These calculated values have been blurred a little, so none is exact

## wurtzite GaN, Be on Ga's site next to S on N's site
approximate HSE06 results
neutral-state association energy: 3.83 eV

## baddeleyite-type HfO2, S on O's site next to interstitial O
approximate HSE06 results
remark: S_O–O_i(0) has rearranged away from the named sites
binding energy (positive if they attract) (between neutral defects): 2.49 eV

## 4H-SiC [P63mc], Ti_Si substitutional defect and Al occupying one Si site side by side
approximate HSE06 results
binding energy when E_F lies at the conduction band's bottom: -0.07 eV